Rough figures, taken from calculations and perturbed at random

## m-HfO₂, Sc-on-Hf substitution (Sc_Hf)
approximate HSE results
transition level above valence band (0/-1): 0.61 eV

## anatase TiO₂ in No. 141, F-on-O substitution paired with a N-on-O substitution (F_O–N_O)
approximate HSE results
remark: F_O–N_O(+8) may not be converged; F_O–N_O(+6) has rearranged away from the named sites; F_O–N_O(+6) may not be converged
transition level above valence band (+8/+6): 1.15 eV